{"formula": "Sc8SbSi7O28", "sg": "Cm, No. 8", "xc": "ML-PBEsol+U", "remark": "without LO-TO splitting", "maximum zone-center phonon frequency (no LO-TO splitting) [cm⁻¹]": 1050}
{"formula": "HfMgZrPbF14", "sg": "P21/c, No. 14", "xc": "ML-DFT (r2SCAN)", "remark": "without LO-TO splitting", "maximum zone-center phonon frequency (no LO-TO splitting) [cm⁻¹]": 662}
{"formula": "Y2Pt7Al12", "sg": "P-6, No. 174", "xc": "ML-DFT (r2SCAN)", "remark": "without LO-TO splitting", "maximum zone-center phonon frequency (no LO-TO splitting) [cm⁻¹]": 386}
{"formula": "Sr2Ag2Cl3F3", "sg": "P-1, No. 2", "xc": "ML-DFT (r2SCAN)", "remark": "without LO-TO splitting", "maximum zone-center phonon frequency (no LO-TO splitting) [cm⁻¹]": 332}
{"formula": "EuGeSF", "sg": "P4/nmm", "xc": "ML-DFT (r2SCAN)", "remark": "without LO-TO splitting", "maximum zone-center phonon frequency (no LO-TO splitting) [cm⁻¹]": 324}
{"formula": "Ti2Zn", "sg": "I4/mmm", "xc": "ML-DFT (r2SCAN)", "remark": "without LO-TO splitting", "maximum zone-center phonon frequency (no LO-TO splitting) [cm⁻¹]": 274}
{"formula": "MgSn(BO3)2", "sg": "R-3", "xc": "ML-r2SCAN+U", "remark": "without LO-TO splitting", "maximum zone-center phonon frequency (no LO-TO splitting) [cm⁻¹]": 1257}
{"formula": "HfTa9O25", "sg": "P-1, No. 2", "xc": "ML-DFT (r2SCAN)", "remark": "without LO-TO splitting", "maximum zone-center phonon frequency (no LO-TO splitting) [cm⁻¹]": 967}